ML-r2SCAN predicts that SrGa2S2 in R-3m has a mean κ$_{lat}$ at 300 K with no phonon–isotope scattering (r2SCAN phonon BTE) of 4.4 W/(m·K).
ML-r2SCAN gives W$_4$Ta$_5$B$_2$ in Pmmn, No. 59 a free-carrier plasma frequency of 3.95 eV.
ML-r²SCAN+rVV10 predicts that TbTlS$_4$ in P4/nbm, No. 125 (remark: 4f levels left out) has an estimated bandgap energy of 1.01 eV.
ML-r2SCAN gives the (110) facet of AlPt$_2$La in I4/mmm, No. 139 a WF of 3.15 eV.
ML-HSE06 predicts that the (101) facet of HfCu$_4$O$_4$ in I4$_1$/a, No. 88 (from the bulk band edges) has an ionization potential (IP) of 5.76 eV.
ML-PBEsol+SOC gives Hf$_{12}$AlMg$_3$C$_4$N$_{12}$ in Im-3m, No. 229 a resistivity ρ at 300 K of 17.6 uOhm cm.
ML-r²SCAN with HSE06 band edges predicts that Ti$_4$P$_3$ in contact with diamond(001) (remark: this method failed a lab check) has an n-type SBH of 3.95 eV.
ML-HSE06 predicts that the (100) facet of HfMnBi$_2$S$_6$ in Pmn2$_1$, No. 31 (from the bulk band edges) has an ionization potential (IP) of 5.94 eV.
ML-r²SCAN+rVV10 predicts that GaRa$_2$GeP in P2$_1$/m, No. 11 (temperature: 300 K) has a phonon thermal conductivity of the isotopically pure crystal of 1.80 W/(m·K).
ML-r²SCAN with HSE06's shift predicts that melt-quenched amorphous Ta$_2$O$_5$-BaO-La$_2$O$_3$-GeO$_2$ (25.6 mol% BaO, 14.4 mol% GeO$_2$ and 6.4 mol% La$_2$O$_3$, balance Ta$_2$O$_5$) (remark: a learned potential made the glass; this method failed a lab check) has an estimated optical band gap E$_g$ from the Tauc plot of 4.86 eV.
ML-r2SCAN predicts that Ag3(TeO4)H in P-43m has a low-frequency dielectric constant of 10.7.
ML-r²SCAN+rVV10 with HSE06 band edges predicts that the hydrogen interstitial in Ge$_4$TeSe$_3$ in R3m, No. 160 (in the growth limit that most favours this defect) (remark: further charges may be stable) has a formation energy for E$_F$ in the middle of the band gap of 1.46 eV.
ML-r²SCAN+rVV10 gives CsTlCdCl6 in P312 a hole eff. mass of 10.8 m_0.
ML-r2SCAN predicts that Li2ZnGe5 in I-42d has a clamped-ion dielectric permittivity ε(∞) of 21.0.
ML-HSE06 gives ThGdKTe$_6$ in Amm2, No. 38 an estimated bandgap energy of 0.00 eV.
ML-r²SCAN+rVV10 gives Hg$_2$SiS$_4$ in I-42m, No. 121 a mean κ$_{lat}$ at 300 K with no phonon–isotope scattering (r2SCAN phonon BTE) of 0.70 W/(m·K).